Machine-learning estimates for known or invented materials (not calculations).

ML-r²SCAN+rVV10 gives orthorhombic Ba3Sr3Au4O2 (Cmcm, no. 63) an estimated band gap of 0.00 eV.